# Predictions of a model fitted to DFT for real and hypothetical materials

Compound & Symmetry & Functional & low-frequency dielectric constant \\
\hline
ordered Mg$_{0.5}$Hg$_{0.5}$Te & P$\bar{4}$m2, no. 115 & ML-r²SCAN and r²SCAN+rVV10 & 13.3 \\
Tm4O4(BO3)Cl & P21/c & ML-r²SCANh & 13.4 \\
PbIn$_{2}$O$_{4}$ & Pnma, no. 62 & ML-r²SCAN and HSE06 & 45.8 \\
Bi$_{3}$CrO$_{6}$ & R$\bar{3}$, no. 148 & ML-r²SCAN, with HSE06's ε∞ & 32.2 \\
K4Re2O9 & C2/c & ML-r²SCAN0 & 6.8 \\
BaLa$_{2}$O$_{4}$ & P$\bar{3}$1m, no. 162 & ML-r²SCAN and r²SCAN+rVV10 & 24.4 \\
CrCd$_{4}$H$_{4}$SO$_{12}$ & I4$_{1}$22, no. 98 & ML-r²SCAN and HSE06 & 9.6 \\
CaGaAlO$_{4}$ & P2$_{1}$, no. 4 & ML-DFT (r2SCAN) & 8.6 \\